Machine-learning estimates for known or invented materials (not first-principles results)

[ML-r2SCAN] Ag₃SnF₇ (Cm): vibrational contribution to the free energy at 1000 K = -390 meV per atom
[ML-r2SCAN] La₂WO₆ (I4₁/acd): vibrational contribution to the free energy at 1000 K = -255 meV per atom
[ML-r2SCAN+rVV10] GeSeS (Ima2): vibrational contribution to the free energy at 1000 K = -401 meV per atom
[ML-r2SCAN] Y₆Mg₂₃S (Pbcm): vibrational contribution to the free energy at 1000 K = -375 meV per atom
[ML-r2SCAN] Hf2TlBrO5 (P1): vibrational contribution to the free energy at 1000 K = -291 meV per atom
[ML-r2SCAN+rVV10] Nb₃TeP₃O₂ (P3̄m1): vibrational contribution to the free energy at 1000 K = -276 meV per atom
[ML-r2SCAN] Cd₂ScSbO₆ (P1̄): vibrational contribution to the free energy at 1000 K = -243 meV per atom
[ML-r2SCAN] B₈O (P4₂/mnm): vibrational contribution to the free energy at 1000 K = 8 meV per atom
[ML-r2SCAN] CaSbH₇ (R3̄m): vibrational contribution to the free energy at 1000 K = -35 meV per atom
[ML-r2SCAN] Ag₂CaSiO₄ (I4̄): vibrational contribution to the free energy at 1000 K = -291 meV per atom
[ML-r2SCAN] Y2CrAuC (P4/mmm): vibrational contribution to the free energy at 1000 K = -380 meV per atom
[ML-r2SCAN+rVV10] Cu₂SnS₂ (Pm): vibrational contribution to the free energy at 1000 K = -461 meV per atom
[ML-r2SCAN+rVV10] BaY2Te4 (Pnma): vibrational contribution to the free energy at 1000 K = -516 meV per atom
[ML-r2SCAN+U+rVV10] Rb₄Mn₃Br₁₀ (I4/mmm): vibrational contribution to the free energy at 1000 K = -561 meV per atom
[ML-r2SCAN] CuRuWO₆ (C2/c): vibrational contribution to the free energy at 1000 K = -210 meV per atom
[ML-r2SCAN] CaV (P6₃/mmc): vibrational contribution to the free energy at 1000 K = -411 meV per atom
[ML-r2SCAN] CuAsF₇ (Imma): vibrational contribution to the free energy at 1000 K = -271 meV per atom
[ML-r2SCAN] HgNi (P63/mmc): vibrational contribution to the free energy at 1000 K = -514 meV per atom
[ML-r2SCAN] Na2Eu4Mg3S10O6 (P212121): vibrational contribution to the free energy at 1000 K = -320 meV per atom
[ML-r2SCAN] SrV2O6 (Pbam): vibrational contribution to the free energy at 1000 K = -203 meV per atom
[ML-r2SCAN] CsPtGeO₆ (P3̄1c): vibrational contribution to the free energy at 1000 K = -235 meV per atom
[ML-r2SCAN] TiNb₂Ag₃B (P3m1): vibrational contribution to the free energy at 1000 K = -372 meV per atom
[ML-r2SCAN] La₆Hf₂Cu₇O₂₀ (Ama2): vibrational contribution to the free energy at 1000 K = -265 meV per atom
[ML-r2SCAN+rVV10] ordered Ti₀.₅Zr₀.₅S₃ (Pm): vibrational contribution to the free energy at 1000 K = -300 meV per atom